A fitted model's guesses:

With ML-r2SCAN meta-GGA, we obtain for Sn2B2WO10 [Cm] an effective hole mass of 2.95 m_e.
Calculations on FrRbSnCl6 [F-43m] with ML-r2SCAN+rVV10 yield a bulk modulus B of 16.0 GPa.